## Ru/F-terminated diamond (111) Schottky contact
ML-r2SCAN meta-GGA results
interface energy: -2.40 J/m²

## CoAl/AlN (10-10) Schottky contact
ML-r2SCAN meta-GGA results
interface energy: 2.44 J/m²

## Lu$_{3}$Si$_{5}$/AlGaN$_{2}$ (10-10) Schottky contact
ML-r2SCAN meta-GGA results
interface energy: 0.18 J/m²

## VPd$_{2}$/α-Ga$_{2}$O$_{3}$ (11-20) Schottky contact
ML-r2SCAN meta-GGA results
interface energy: 0.14 J/m²

## Rh2Sb on 4H-SiC(000-1)
ML-r2SCAN meta-GGA results
interface energy: 0.71 J/m²

## Pt$_{2}$Ga$_{3}$/AlP (001) Schottky contact
ML-r2SCAN meta-GGA results
interface energy: 0.86 J/m²

## LaIr$_{2}$/InGaP$_{2}$ (001) Schottky contact
ML-r2SCAN meta-GGA results
interface energy: -0.20 J/m²

## ErAu/AlGaN$_{2}$ (000-1) Schottky contact
ML-r2SCAN meta-GGA results
interface energy: 0.60 J/m²

## NiGe/InGaAs$_{2}$ (001) Schottky contact
ML-r2SCAN meta-GGA results
interface energy: 1.09 J/m²

## NiGa on InAlAs2(001)
ML-r2SCAN meta-GGA results
interface energy: 0.95 J/m²

## Ti/Ga$_{2}$AsP (001) Schottky contact
ML-r2SCAN meta-GGA results
interface energy: -1.34 J/m²

## LaOs$_{2}$/3C-SiC (110) Schottky contact
ML-r2SCAN meta-GGA results
interface energy: 1.39 J/m²